Wherever a method is named below, the value is a machine-learned estimate of what it would give, not a calculation or measurement. Some random noise has been added.

For a system consisting of germanium with Au substituting for Ge sitting right next to one In atom in place of a host Ge atom, the ML-HSE06 neutral-pair binding energy is 0.3 eV.
In ML-r2SCAN, the impurity-modified work of separation associated with the Ag(001)/anti-rutile-type Ti2N(101) junction incorporating 0.20 ML of F (remark: not checked against measurements) is 1.1 J/m2.
In the case of the interface between Na(110) and TaN-ended ε-TaN-type TaN(0001) containing F at 6.4 atoms per nm² (remark: this method has passed no lab check, and failed one on pairs that react), the work of separation (relaxed separated slabs minus the joined interface, per unit area, with the impurity on its preferred side) from ML-r2SCAN+rVV10 is 1.6 J/m2.
When a vacant site bordered by two Ga in substitutional positions in germanium with an interstitial Ni atom attached is treated with ML-HSE06, the attachment energy (one extra neutral interstitial joining a neutral cluster, positive if bound) is 2.8 eV.
ML-HSE06 puts the pairwise binding energy for Sn at a site normally held by Si paired with substitutional Br on the Si site at nearest-neighbour distance in silicon (remark: all defects neutral) at 0.87 eV.
Entry for Al(001) on β-gallia-type Ga2O3(010) with 5.8 atoms of F per square nanometre between them (remark: not checked against measurements): ML-r2SCAN work of separation (relaxed separated slabs minus the joined interface, per unit area, with the impurity on its preferred side) = about 1.98 J/m2.
